Estimates for ideal, clean interfaces

- Pm-3n V3Sb(110) on Cmcm ScGe(001): ML-predicted r²SCAN+rVV10 work of separation per unit area 3.58 J/m2
- Fm-3m La(110) on P213 PtAl(100): ML-predicted r²SCAN+rVV10 work of separation per unit area 2.67 J/m2
- Sb₂Te₃(0001) on top of cubic C(111): ML-predicted r²SCAN+rVV10 work of separation per unit area 1.47 J/m2
- Fe(110) on top of Pb(110): ML-predicted r²SCAN+rVV10 work of separation per unit area 2.08 J/m2
- V(100) on top of YIr₂(110): ML-predicted r²SCAN+rVV10 work of separation per unit area 5.07 J/m2
- Pm-3m MgPd(100) on P4/nmm HfSiS(001): ML-predicted r²SCAN+rVV10 work of separation per unit area 1.4 J/m2
- BaF₂(111) covered by Ru(0001): ML-predicted r²SCAN+rVV10 (remark: this method failed a lab check: a work of adhesion's change between two substrates) interface separation energy 0.64 J/m2
- LaMg(110) on top of Ni₃C(101̄4): ML-predicted r²SCAN+rVV10 work of separation per unit area 3.42 J/m2
- CaHCl(001) on top of Bi₂SiO₅(110): ML-predicted r²SCAN+rVV10 work of separation per unit area 0.14 J/m2
- Al-terminated Ti₃AlC₂(0001) covered by Cd(0001): ML-predicted r²SCAN+rVV10 (remark: this method has passed no lab check, and failed one on pairs that react) interface separation energy 1.5 J/m2
- Pnma SrNbO3(010) on Pnma PtGe(001): ML-predicted r²SCAN+rVV10 work of separation per unit area 1.72 J/m2
- Pnma Ru2Si(100) on P-31m InSiTe3(0001): ML-predicted r²SCAN+rVV10 (remark: this method failed a lab check: work of separation) work of separation per unit area 2.31 J/m2